Properties predicted by machine learning for known or invented materials (not first-principles results).

ML-HSE06 + SOC gives the junction between Ga0.8125Al0.1875As and GaP0.75As0.25, (001) orientation, at the in-plane lattice constant of GaP (remark: this method failed a lab check) an electron barrier from Al0.1875Ga0.8125As into GaAs0.25P0.75 of 0.08 eV.

ML-HSE06 + SOC predicts that In0.125Al0.0625Ga0.8125Sb/In0.625Al0.125Ga0.25As on In0.375Al0.625Sb(001) (remark: this method failed a lab check) has an electron barrier from In0.125Al0.0625Ga0.8125Sb into In0.625Al0.125Ga0.25As of -0.62 eV.

ML-HSE06 + SOC gives Ge/Si0.125Ge0.78125Sn0.09375 on Si0.25Ge0.75(001) (remark: this method failed a lab check) an electron barrier from Ge into Si0.125Ge0.78125Sn0.09375 of -0.03 eV.

ML-HSE06 + SOC gives the junction between Cd0.4375Hg0.5625Te and Mg0.5625Cd0.4375Te, (001) orientation, at the in-plane lattice constant of Hg0.3125Cd0.6875Te (remark: this method failed a lab check) an electron barrier from Hg0.5625Cd0.4375Te into Cd0.4375Mg0.5625Te of 1.20 eV.

ML-HSE06 + SOC predicts that the junction between In0.1875Al0.3125Ga0.5As and Ga0.625Al0.375P, (001) orientation, at the in-plane lattice constant of GaAs (remark: this method failed a lab check) has an electron barrier from In0.1875Al0.3125Ga0.5As into Al0.375Ga0.625P of -0.20 eV.

ML-HSE06 + SOC gives the junction between Al0.8125In0.1875P and InAs, (001) orientation, at the in-plane lattice constant of InP (remark: this method failed a lab check) an electron barrier from In0.1875Al0.8125P into InAs of -0.58 eV.

ML-HSE06 + SOC gives the junction between In0.125Ga0.875As0.25Sb0.75 and InP0.4375As0.5625, (001) orientation, at the in-plane lattice constant of InAs (remark: this method failed a lab check) an electron barrier from In0.125Ga0.875As0.25Sb0.75 into InAs0.5625P0.4375 of -0.36 eV.

ML-HSE06 + SOC gives the junction between MgTe0.0625S0.9375 and InP, (001) orientation, at the in-plane lattice constant of MgS (remark: this method failed a lab check) an electron barrier from MgS0.9375Te0.0625 into InP of -0.76 eV.

ML-HSE06 + SOC gives the junction between Ga0.1875In0.8125As and Al0.6875Ga0.3125P0.125Sb0.875, (001) orientation, at the in-plane lattice constant of In0.875Al0.125As (remark: this method failed a lab check) an electron barrier from In0.8125Ga0.1875As into Al0.6875Ga0.3125P0.125Sb0.875 of 1.26 eV.

ML-HSE06 + SOC predicts that MgSe0.375Te0.625/ZnTe on AlSb(110) (remark: this method failed a lab check) has an electron barrier from MgSe0.375Te0.625 into ZnTe of -0.04 eV.

ML-HSE06 + SOC gives Si0.3125Ge0.6875/In0.8125Al0.1875As on GaAs(001) (remark: this method failed a lab check) an electron barrier from Si0.3125Ge0.6875 into In0.8125Al0.1875As of -0.25 eV.

ML-HSE06 + SOC predicts that the junction between Al0.0625Ga0.9375As0.5625Sb0.4375 and Hg0.375Zn0.125Cd0.5Se0.5625Te0.4375, (001) orientation, at the in-plane lattice constant of InP (remark: this method failed a lab check) has an electron barrier from Al0.0625Ga0.9375As0.5625Sb0.4375 into Hg0.375Zn0.125Cd0.5Se0.5625Te0.4375 of -0.57 eV.

ML-HSE06 + SOC predicts that the junction between GaP0.75As0.25 and Al0.6875In0.3125As, (001) orientation, at the in-plane lattice constant of InP (remark: this method failed a lab check) has an electron barrier from GaAs0.25P0.75 into In0.3125Al0.6875As of 0.41 eV.

ML-HSE06 + SOC predicts that the junction between Ga0.8125Al0.1875As and MgS, (001) orientation, at the in-plane lattice constant of GaAs (remark: this method failed a lab check) has an electron barrier from Al0.1875Ga0.8125As into MgS of 0.35 eV.

ML-HSE06 + SOC gives Ge0.875Sn0.125/Si0.875Ge0.125 on Si0.59Ge0.41(001) (remark: this method failed a lab check) an electron barrier from Ge0.875Sn0.125 into Si0.875Ge0.125 of -0.41 eV.

ML-HSE06 + SOC gives the junction between AlSb and AlSb0.5As0.5, (001) orientation, at the in-plane lattice constant of In0.25Ga0.75As (remark: this method failed a lab check) an electron barrier from AlSb into AlAs0.5Sb0.5 of 0.07 eV.

ML-HSE06 + SOC gives the junction between AlP and Al0.4375Ga0.5625As0.3125P0.6875, (001) orientation, at the in-plane lattice constant of In0.125Al0.875P (remark: this method failed a lab check) an electron barrier from AlP into Al0.4375Ga0.5625As0.3125P0.6875 of 0.42 eV.

ML-HSE06 + SOC predicts that In0.1875Al0.8125As0.4375P0.5625/Ge on Si0.25Ge0.75(110) (remark: this method failed a lab check) has an electron barrier from In0.1875Al0.8125As0.4375P0.5625 into Ge of 0.06 eV.

ML-HSE06 + SOC gives the junction between AlAs and In0.125Al0.875As0.625Sb0.375, (001) orientation, at the in-plane lattice constant of InP (remark: this method failed a lab check) an electron barrier from AlAs into In0.125Al0.875As0.625Sb0.375 of 0.33 eV.

ML-HSE06 + SOC gives GaAs/Zn0.8125Mg0.1875S0.1875Se0.8125 on Ge(110) (remark: this method failed a lab check) an electron barrier from GaAs into Zn0.8125Mg0.1875S0.1875Se0.8125 of 0.08 eV.

ML-HSE06 + SOC predicts that Hg0.3125Mg0.6875S/In0.25Al0.75As0.6875Sb0.3125 on InP(001) (remark: this method failed a lab check) has an electron barrier from Hg0.3125Mg0.6875S into In0.25Al0.75As0.6875Sb0.3125 of 0.76 eV.

ML-HSE06 + SOC gives the junction between In0.5625Ga0.4375As0.875P0.125 and Mg0.375Zn0.625Se, (110) orientation, at the in-plane lattice constant of InP (remark: this method failed a lab check) an electron barrier from In0.5625Ga0.4375As0.875P0.125 into Zn0.625Mg0.375Se of 0.57 eV.

ML-HSE06 + SOC predicts that the junction between InSb0.125As0.875 and In0.5625Al0.4375As0.4375Sb0.5625, (001) orientation, at the in-plane lattice constant of AlAs0.25Sb0.75 (remark: this method failed a lab check) has an electron barrier from InAs0.875Sb0.125 into In0.5625Al0.4375As0.4375Sb0.5625 of 0.86 eV.

ML-HSE06 + SOC gives the junction between Al0.75In0.25As and Si0.25Ge0.71875Sn0.03125, (110) orientation, at the in-plane lattice constant of Ag (remark: this method failed a lab check) an electron barrier from In0.25Al0.75As into Si0.25Ge0.71875Sn0.03125 of -0.60 eV.

ML-HSE06 + SOC gives the junction between In0.75Al0.25P0.9375Sb0.0625 and Mg0.625Cd0.375S, (001) orientation, at the in-plane lattice constant of Al0.375Ga0.625P (remark: this method failed a lab check) an electron barrier from In0.75Al0.25P0.9375Sb0.0625 into Cd0.375Mg0.625S of 0.02 eV.

ML-HSE06 + SOC gives the junction between In0.1875Al0.8125As0.5P0.5 and Al0.125In0.875As, (110) orientation, at the in-plane lattice constant of InP (remark: this method failed a lab check) an electron barrier from In0.1875Al0.8125As0.5P0.5 into In0.875Al0.125As of -0.51 eV.

ML-HSE06 + SOC predicts that the junction between MgTe0.5Se0.5 and Al0.5625In0.4375As, (001) orientation, at the in-plane lattice constant of ZnTe (remark: this method failed a lab check) has an electron barrier from MgSe0.5Te0.5 into In0.4375Al0.5625As of -0.76 eV.

ML-HSE06 + SOC predicts that the junction between CdTe0.125Se0.875 and InAs, (110) orientation, at the in-plane lattice constant of InSb (remark: this method failed a lab check) has an electron barrier from CdSe0.875Te0.125 into InAs of -0.61 eV.

ML-HSE06 + SOC gives MgS0.375Te0.625/ZnSe on ZnTe(001) (remark: this method failed a lab check) an electron barrier from MgS0.375Te0.625 into ZnSe of -0.91 eV.

ML-HSE06 + SOC gives the junction between ZnO and In0.1875Al0.4375Ga0.375N, (0001) orientation, at the in-plane lattice constant of GaN (remark: this method failed a lab check) an electron barrier from ZnO into In0.1875Al0.4375Ga0.375N of 0.32 eV.

ML-HSE06 + SOC predicts that ZnO/Al0.6875Ga0.3125N on GaN(0001) (remark: this method failed a lab check) has an electron barrier from ZnO into Al0.6875Ga0.3125N of 1.22 eV.

ML-HSE06 + SOC gives the junction between Zn0.75Cd0.25O and Zn0.875Mg0.125O, (0001) orientation, at the in-plane lattice constant of GaN (remark: this method failed a lab check) an electron barrier from Cd0.25Zn0.75O into Mg0.125Zn0.875O of 0.74 eV.